Estimated by a model fitted to DFT

CoAl(100) [Pm-3m] on a BaWO4(001) [I4_1/a] substrate / ML-r²SCAN+rVV10 (remark: this method failed a lab check: work of separation) / interfacial work of separation: 1.62 J m⁻²
CoSi(110) [P2_13] on a GaO2H(100) [Pnma] substrate / ML-r²SCAN+rVV10 (remark: this method failed a lab check: work of separation) / interfacial work of separation: 0.53 J m⁻²